Task: estimate the ML-DFT (r2SCAN) result for LaZnGe (100) (#109).
Answer: work function 3.48 eV

Task: estimate the ML-DFT (r2SCAN) result for the (2-1-13) surface of Nb3ON (R-3).
Answer: work function 3.75 eV